{"compound": "lithium chlorite", "space_group": "P4₂/ncm, tetragonal", "method": "ML-r2SCAN+rVV10 shifted to the HSE06 gap", "long-wavelength Δn": 0.247}
{"compound": "BaF₂ (111) [Fm3̄m] on a Cu₂ZnGeS₄ (110) [I4̄2m] substrate", "method": "ML-r2SCAN+rVV10 with HSE06 band edges", "barrier height for electrons going from the substrate to the film [eV]": 3.12}
{"compound": "glassy Ga₁₄Ge₄₄Te₂₄S₁₈ (at.%)", "method": "ML-r2SCAN+rVV10", "remark": "a learned potential made the glass", "average bond length [Å]": 2.525}
{"compound": "CuNiRuSi", "space_group": "F4̄3m, cubic", "method": "ML-r2SCAN", "elastic anisotropy index Aᵁ": 0.95}
{"compound": "BaNi3(P2O7)2", "space_group": "P21/c", "method": "ML-r2SCAN+U", "estimated smallest direct gap [eV]": 4.25}
{"compound": "Bi₂LaRh", "space_group": "I4/mmm, tetragonal", "method": "ML-r2SCAN+rVV10", "bulk resistivity × electron mean free path [×10⁻¹⁶ Ω m²]": 18.3}
{"compound": "P₂Sb₂SrY", "space_group": "P4mm, tetragonal", "method": "ML-r2SCAN", "ε2^inter(0.5 eV)": 13.3}
{"compound": "Pnma Ni3B(001) on R-3m NaTlO2(10-14)", "method": "ML-r2SCAN+rVV10", "shortest nearest-neighbor distance across the interface [Å]": 1.69}